ML estimates for real and hypothetical materials (not calculations):

With ML-r2SCAN with HSE06 band edges, we obtain for GaP (001) contacted by V₃Pt (remark: this method failed a lab check) a Φ_Bn of 1.16 eV.
With ML-r2SCAN with HSE06 band edges, we obtain for Ge (001) contacted by Ti₄P₃ (remark: this method failed a lab check) a Φ_Bn of 0.56 eV.
With ML-r2SCAN with HSE06 band edges, we obtain for CdZnTe₂ (110) contacted by ScAu (remark: this method failed a lab check) a Φ_Bn of 0.36 eV.
With ML-r2SCAN with HSE06 band edges, we obtain for Si (110) contacted by YGa₂, with S segregated at the interface (remark: this method failed a lab check) a Φ_Bn of 0.41 eV.
Calculations on GaN (0001̄) contacted by SnP₃ with ML-r2SCAN with HSE06 band edges (remark: this method failed a lab check) yield a Φ_Bn of 0.24 eV.
With ML-r2SCAN with HSE06 band edges, we obtain for diamond (111) contacted by ZrPt₃ (remark: this method failed a lab check) a Φ_Bn of 4.25 eV.
With ML-r2SCAN with HSE06 band edges, we obtain for SiGe (110) contacted by Nb₃Pt (remark: this method failed a lab check) a Φ_Bn of 0.61 eV.
Calculations on CoSi on 3C-SiC(110) with ML-r2SCAN with HSE06 band edges (remark: this method failed a lab check) yield a Φ_Bn of 0.60 eV.
Calculations on TaPd3 on InP(001) with ML-r2SCAN with HSE06 band edges (remark: this method failed a lab check) yield a Φ_Bn of 0.40 eV.
Calculations on Os on H-terminated diamond(110) with ML-r2SCAN with HSE06 band edges (remark: this method failed a lab check) yield a Φ_Bn of 4.91 eV.
With ML-r2SCAN with HSE06 band edges, we obtain for Si (111) contacted by ZrOs (remark: this method failed a lab check) a Φ_Bn of 0.29 eV.
With ML-r2SCAN with HSE06 band edges, we obtain for Sc2Pt on InGaP2(110) (remark: this method failed a lab check) a Φ_Bn of 0.69 eV.
With ML-r2SCAN with HSE06 band edges, we obtain for ErS on Ge(111) (remark: this method failed a lab check; 4f levels left out) a Φ_Bn of 0.61 eV.
Calculations on AlGaN₂ (0001) contacted by VPt₃ with ML-r2SCAN with HSE06 band edges (remark: this method failed a lab check) yield a Φ_Bn of 2.05 eV.
With ML-r2SCAN with HSE06 band edges, we obtain for 6H-SiC (0001) contacted by ScSb (remark: this method failed a lab check) a Φ_Bn of 1.05 eV.
Calculations on Si (110) contacted by ScNiSi with ML-r2SCAN with HSE06 band edges (remark: this method failed a lab check) yield a Φ_Bn of 0.34 eV.